The following values are all machine-learning estimates of the named functional's results, rather than calculations or measurements. Some random noise has been added.

For an extra Hf atom between lattice sites at the silicon(111) face beneath a layer of RhSn (relaxed from COD 1538742) (remark: an idealized interface), the segregation energy (dopant energy at the best interface site minus that inside the semiconductor) expected from ML-predicted r2SCAN is about -3.1 eV.
For In on a host lattice site at the boundary between germanium(111) and a film of Er$_{5}$Si$_{3}$ (remark: an idealized interface), we find the ML-predicted r2SCAN segregation energy (final minus initial energy as the dopant leaves the semiconductor interior for the best interface site) to be about -1.0 eV.
The table lists the ML-predicted r2SCAN solute segregation energy (energy with the dopant at its preferred interface site less that with it in the semiconductor) for the dimolybdenum carbide/SiGe(001) interface with P substituting for Si (remark: an idealized interface) as about -1.48 eV.
Property: segregation energy; system: Bi substituting for Si placed at the hafnium oxide-on-silicon(001) interface (remark: an idealized interface; a learned potential made the glass); ML-predicted r2SCAN value: about -0.6 eV.
Using ML-predicted r2SCAN, we find that the segregation energy (best interface site versus semiconductor bulk, negative values favour pile-up) for the vanadium interstitial at the buried interface of HfGe-covered silicon(111) (remark: an idealized interface) is about -2.79 eV.
At the ML-predicted r2SCAN level, the segregation energy per dopant atom for the O interstitial at the interface of silicon(111) with an overlayer of ruthenium (hcp) (remark: an idealized interface) is -0.25 eV.
For Ti at an interstitial site located at the silicon(110)/aluminum boundary (remark: an idealized interface), we find the ML-predicted r2SCAN segregation energy (best interface site versus semiconductor bulk, negative values favour pile-up) to be -2.34 eV.
Going by ML-predicted r2SCAN, the interface segregation energy (lowest-energy interface site minus semiconductor bulk site) for a single Si atom replacing Ge at the boundary between germanium(001) and a film of La$_{5}$Si$_{3}$ (remark: an idealized interface) should be -0.2 eV.
The ML-predicted r2SCAN result for the segregation energy (minimum dopant energy over interface sites minus its energy within the semiconductor) of a substitutional P atom at the plane of contact between tungsten monoboride and silicon(001) (remark: an idealized interface) is about -0.5 eV.
The interface segregation energy for Zn substituting for Ge located at the germanium(111)/yttrium boundary (remark: an idealized interface), according to ML-predicted r2SCAN, is -0.5 eV.
The ML-predicted r2SCAN functional places the segregation energy (final minus initial energy as the dopant leaves the semiconductor interior for the best interface site) for the In-on-Si substitution placed at the platinum digermanide-on-silicon(110) interface (remark: an idealized interface) at -1.2 eV.
